Estimates for ideal, clean interfaces

According to surrogate r2SCAN+rVV10, hexagonal WN(10-12)/rhombohedral NaInSe$_2$(10-14) (remark: this method failed a lab check: work of separation) has a work of separation per unit area of 2.21 J m⁻². According to surrogate r2SCAN+rVV10, Pm-3m Sr3SnO(100) on R-3c InF3(10-11) (remark: this method failed a lab check: work of separation) has a work of separation per unit area of 2.89 J m⁻². At the surrogate r2SCAN+rVV10 level, Fm-3m Pd(100) on P21/c ZrO2(110) (remark: this method failed a lab check: work of separation) shows a work of separation per unit area of 1.44 J m⁻². At the surrogate r2SCAN+rVV10 level, cubic SrTl(100)/rhombohedral RbSmS$_2$(11-20) (remark: this method failed a lab check: work of separation) shows a work of separation per unit area of 1.01 J m⁻². At the surrogate r2SCAN+rVV10 level, Tl(0001) on NbC(110) (rock salt structure) (remark: this method has passed no lab check, and failed one on pairs that react) shows an interface separation energy of 1.81 J m⁻². According to surrogate r2SCAN+rVV10, Fm-3m NdSe(100) on Im-3m Li(100) has a work of separation per unit area of 0.83 J m⁻². According to surrogate r2SCAN+rVV10, cubic Rh(110)/tetragonal MgH$_2$(110) (remark: this method failed a lab check: work of separation) has a work of separation per unit area of 2.45 J m⁻². According to surrogate r2SCAN+rVV10, Fd-3m NdMg2(100) on Fd-3m LaRu2(100) has a work of separation per unit area of 2.94 J m⁻². According to surrogate r2SCAN+rVV10, cubic TaN(100)/cubic TmNiSb(100) (remark: this method failed a lab check: work of separation) has a work of separation per unit area of 2.06 J m⁻². According to surrogate r2SCAN+rVV10, P63/m Nb3Te4(10-10) on F-43m ZnS(100) (remark: this method failed a lab check: work of separation) has a work of separation per unit area of 0.91 J m⁻². At the surrogate r2SCAN+rVV10 level, hexagonal WC(10-11)/rhombohedral RbNdSe$_2$(0001) (remark: this method failed a lab check: work of separation) shows a work of separation per unit area of 0.38 J m⁻². According to surrogate r2SCAN+rVV10, hexagonal Nb$_2$AlC(10-10)/cubic Mg$_2$Si(110) (remark: this method failed a lab check: work of separation) has a work of separation per unit area of 1.75 J m⁻². According to surrogate r2SCAN+rVV10, Fm-3m TiC(100) on P21/m ZrTe3(001) has a work of separation per unit area of 0.59 J m⁻². At the surrogate r2SCAN+rVV10 level, Pm-3m BaMoO3(111) on P-3m1 Ba5Ta4O15(0001) (remark: this method failed a lab check: work of separation) shows a work of separation per unit area of 2.77 J m⁻². At the surrogate r2SCAN+rVV10 level, P6/mmm HfB2(10-11) on Cmcm TaB(010) shows a work of separation per unit area of 5.19 J m⁻². According to surrogate r2SCAN+rVV10, tetragonal Ni$_3$P(101)/orthorhombic CaTi$_2$O$_4$(010) has a work of separation per unit area of 2.28 J m⁻². At the surrogate r2SCAN+rVV10 level, tetragonal GeO$_2$(101)/tetragonal AgGaSe$_2$(110) shows a work of separation per unit area of 0.78 J m⁻². According to surrogate r2SCAN+rVV10, cubic HfC(100)/hexagonal Zr$_2$InN(0001) has a work of separation per unit area of 3.31 J m⁻². According to surrogate r2SCAN+rVV10, P63/mmc Sm(0001) on Pm-3m TmIn3(100) has a work of separation per unit area of 2.31 J m⁻². At the surrogate r2SCAN+rVV10 level, Fm-3m Pt(100) on Fm-3m Na2S(111) (remark: this method failed a lab check: work of separation) shows a work of separation per unit area of 0.89 J m⁻². At the surrogate r2SCAN+rVV10 level, Fm-3m Co2FeSi(111) on I41md NbAs(101) shows a work of separation per unit area of 3.76 J m⁻². At the surrogate r2SCAN+rVV10 level, P-3m1 HfTe2(0001) on Fdd2 Ba3P4(010) (remark: this method failed a lab check: work of separation) shows a work of separation per unit area of 0.5 J m⁻². At the surrogate r2SCAN+rVV10 level, tetragonal BaHI(001)/orthorhombic Si$_2$CN$_4$(100) shows a work of separation per unit area of 0.29 J m⁻². According to surrogate r2SCAN+rVV10, tetragonal MgSiAs$_2$(101)/tetragonal ZnAl$_2$Te$_4$(100) has a work of separation per unit area of 0.65 J m⁻².